Machine-learning estimates, not calculations

LaMg(100) (Pm-3m) on a Ti8C5(01-12) (R-3m) substrate | ML-r²SCAN+rVV10 | work of separation: 1.83 J/m²
PtSn2(111) (Fm-3m) on a LaRh2(100) (Fd-3m) substrate | ML-r²SCAN+rVV10 | work of separation: 2.45 J/m²
NbSe2(0001) (P63/mmc) on a Ge(111) (Fd-3m) substrate | ML-r²SCAN+rVV10 (remark: this method failed a lab check: work of separation) | work of separation: 0.98 J/m²
HfW2(110) (Fd-3m) on a LaCd(110) (Pm-3m) substrate | ML-r²SCAN+rVV10 | work of separation: 3.25 J/m²